Approximate values: calculated results with some random noise added.

The approximate r2SCAN+rVV10 value of the separation work for Fd-3m MgSc2S4(110) on Cmcm Ta3N5(001) is 1.14 J m-2.
Next is Fm-3m LaMg3(111) on P-3m1 Pd3P2S8(0001) (remark: this method failed a lab check: a barrier's change between two metals on one substrate), where approximate r2SCAN+rVV10 with HSE06 band edges puts the hole barrier height at about 2.53 eV.
In the case of ScS (100)/Ni₂Si (001), the separation work from approximate r2SCAN+rVV10 is 2.06 J m-2.
Here the grain boundary segregation free energy for Au alloyed with Sr (T = 600 K) is given by approximate DFT (r2SCAN) as about -1.0 eV.
For the segregation energy with respect to a bulk site for In for Si in plane 4 (site 4, with 4 Si as neighbours) at a contact of amorphous Ti0.50Si0.50 on Si, sample 3, the approximate HSE06 with spin–orbit coupling value is -1.0 eV.
Going by approximate DFT (r2SCAN), the grain boundary segregation free energy for Ir alloyed with Pb (T = 750 K) should be about -1.17 eV.
At the approximate hybrid DFT (HSE06) level, the E_bind (neutral defects, > 0 is attractive) for N on O's site next to Nb on Sn's site in rutile SnO2 (P42/mnm) is about 1.9 eV.
Our approximate r2SCAN+rVV10 with HSE06 band edges estimate of the valence band discontinuity ΔE_v (positive if higher in Sb₂Te₂Se) for a bilayer with SnSe₂ on top of Sb₂Te₂Se (remark: unreliable, as it has next to no gap; this method failed a lab check: barrier for holes) is 0.97 eV.
For reference, the approximate DFT (r2SCAN) segregation energy E_seg from the In₀.₅Al₀.₅As interior for N substituting for As at the In₀.₅Al₀.₅As/In₀.₅Ga₀.₅As(001) heterointerface (0.72 × 10¹⁴ atoms per square centimeter) is 0.0 eV.
Q: What is the approximate r2SCAN with HSE06 band edges electron barrier height for AlGaAs₂ (001) covered by Zr₃Cu₄Si₂ (remark: this method failed its lab check)? A: 0.69 eV.
Our approximate DFT (r2SCAN) estimate of the migration barrier in all three dimensions for Mgᵢ migration in In₂O₃ (diindium trioxide) (Ia3̄, bixbyite, q = +2) is 1.26 eV.
What does approximate DFT (r2SCAN) give for the ε(+2/+1) − E_v of a fluorine atom occupying an oxygen lattice site complexed with a nitrogen atom occupying an oxygen lattice site in alpha-aluminum(III) oxide (R3̄c)? about 0.1 eV.
If approximate hybrid DFT (HSE06) is used for a magnesium atom occupying a silicon lattice site complexed with a potassium interstitial defect in α-quartz silicon(IV) oxide, the resulting E_bind (Mg_{Si}⁻¹ + Kᵢ⁺¹ ⇌ (Mg_{Si}-Kᵢ)⁰, > 0 is attractive) is 1.8 eV.
Checked the approximate hybrid DFT (HSE06) E_bind (neutral defects, > 0 is attractive) for B on Si's site next to a vacancy of Ge in zinc-blende SiGe (F-43m, an ordered alloy) (remark: B_Si–v_Ge(0) can rearrange into a lower defect; B_Si(-1) can rearrange into a lower defect; v_Ge(0) can rearrange into a lower defect) and got 0.2 eV.
We report the approximate r2SCAN (Ansatz, on VASP's structure) segregation energy with respect to a bulk site for B for Si in plane 1 (site 1, with 3 Co and 2 Si as neighbours) at a contact of amorphous Co0.50Si0.50 on Si, sample 1 as about -0.15 eV.
The approximate DFT (r2SCAN) value of the solute segregation energy at the strongest trapping site for Mo alloyed with Cl (T = 500 K) is about -3.26 eV.
For B substituting for Ge or Si at the Si/Si₀.₇₅Ge₀.₂₅(001) interface (1.66 × 10¹⁴ atoms per square centimeter) (remark: the alloy is an ordered stand-in), the energy relative to the main interface site (Si site, third atomic layer of Si₀.₇₅Ge₀.₂₅) expected from approximate DFT (r2SCAN) is 0.0 eV.
